Rough figures, taken from calculations and perturbed at random

W migration by the vacancy mechanism in GeO2 [P42/mnm] (rutile, on Ge's site, paired with a vacancy of Ge, charge -2) was studied in approximate r2SCAN, where its diffusion barrier (along [0 0 1]) equals 4.64 eV.
The +1 state of the F_O-V_O pair in Al2O3 (corundum) was studied in approximate HSE06 (remark: At the highest saddle the closed shell isn't the lowest electronic state), where its migration barrier (in all three dimensions) equals 4.88 eV.
Interstitial Cr, q = +3 in wurtzite AlN (unpaired electrons: 3) was studied in approximate r2SCAN, where its migration enthalpy (within the (0 0 1) plane) equals 1.92 eV.
Within approximate r2SCAN, Ca migration by the vacancy mechanism in ZnTe [F-43m] (zinc-blende, on Zn's site, paired with a vacancy of Zn, charge -2) is found to have a hopping barrier for long-range diffusion (in all three dimensions) of 1.86 eV.
Within approximate r2SCAN, Au_int with charge +1 in InP [F-43m] (zinc-blende) is found to have a rate-limiting migration barrier (in all three dimensions) of 1.06 eV.
Within approximate r2SCAN, P_int(+1) in BAs (zinc-blende) is found to have a diffusion barrier (in all three dimensions) of 1.81 eV.
B interstitial [+3] in zinc-blende ZnS was studied in approximate r2SCAN, where its diffusion barrier (in all three dimensions) equals 1.33 eV.
Fe atom at an interstitial site [+3] in HfZrO4 [Pc] (ordered ferroelectric, unpaired electrons: 1) was studied in approximate r2SCAN (remark: If the spin changes on the way, to 3 unpaired electrons, the barrier in r2SCAN in the smaller cell could be as low as 2.37 eV; If the spin changes on the way, to 5 unpaired electrons, the barrier in r2SCAN could be as low as 2.23 eV; If the spin changes on the way, to 5 unpaired electrons, the barrier in HSE06 could be as low as 2.06 eV), where its migration energy (along [1 0 0]) equals 3.2 eV.